Compound & Space group & Method & Linear birefringence \\
\hline
BaLaMgAsO6 & F-43m & ML-HSE06 & 0.002 \\
Ca3Zr2TiN6 (calcium zirconium titanium nitride) & C2/m & ML-HSE06 & 0.307 \\